Estimates for ideal, clean interfaces

trigonal Ta2N(10-10)/tetragonal In(001) junction by ML-predicted r²SCAN+rVV10 → ideal work of separation 2.3 J m⁻²